Estimates for ideal, clean interfaces

1. tetragonal zirconia(101) on a RbHoSe2(0001) substrate: ML-predicted r²SCAN+rVV10 work of separation per unit area 0.22 J m⁻²
2. rhodium(100) on a LaPt2(110) substrate: ML-predicted r²SCAN+rVV10 work of separation per unit area 4.03 J m⁻²
3. ErMg(111) on a Ti6O(10-10) substrate: ML-predicted r²SCAN+rVV10 work of separation per unit area 3.17 J m⁻²
4. I4/mmm In(101) on P-3m1 HfSe2(0001): ML-predicted r²SCAN+rVV10 (remark: this method failed a lab check: work of separation) work of separation per unit area 0.44 J m⁻²
5. La(001) on YB-ended YB2(11−21) (aluminium diboride structure): ML-predicted r²SCAN+rVV10 (remark: this method has passed no lab check, and failed one on pairs that react) interface separation energy 2.33 J m⁻²
6. AlTi4N3(0001) on a cubic cadmium selenide (100) substrate: ML-predicted r²SCAN+rVV10 (remark: this method failed a lab check: work of separation) work of separation per unit area 2.75 J m⁻²
7. iron platinum (101) on a beryllium oxide (10-10) substrate: ML-predicted r²SCAN+rVV10 (remark: this method failed a lab check: work of separation) work of separation per unit area 0.73 J m⁻²
8. indium antimonide (100) on a ruthenium monosilicide (100) substrate: ML-predicted r²SCAN+rVV10 work of separation per unit area 1.89 J m⁻²
9. P-3m1 NiTe2(0001) on P-3m1 ZrTe2(0001): ML-predicted r²SCAN+rVV10 work of separation per unit area 0.44 J m⁻²
10. P6/mmm LaZn5(10-10) on P63/mmc Sr(10-10): ML-predicted r²SCAN+rVV10 work of separation per unit area 1.64 J m⁻²
11. Im-3m Ta(110) on P21/m Ta2Se3(10-1): ML-predicted r²SCAN+rVV10 work of separation per unit area 2.07 J m⁻²
12. strontium tungstate (101) on a lanthanum oxytelluride (101) substrate: ML-predicted r²SCAN+rVV10 work of separation per unit area 0.79 J m⁻²
13. cubic gallium nitride (110) on an yttrium scandate (100) substrate: ML-predicted r²SCAN+rVV10 work of separation per unit area 2.02 J m⁻²
14. P63mc MoN(11-20) on R-3c Zr3O(0001): ML-predicted r²SCAN+rVV10 work of separation per unit area 4.66 J m⁻²
15. magnesium germanide (110) on a rubidium bromide (100) substrate: ML-predicted r²SCAN+rVV10 work of separation per unit area 0.33 J m⁻²
16. magnesium diboride (10-10) on a calcium chromate (100) substrate: ML-predicted r²SCAN+rVV10 (remark: this method failed a lab check: work of separation) work of separation per unit area 2.34 J m⁻²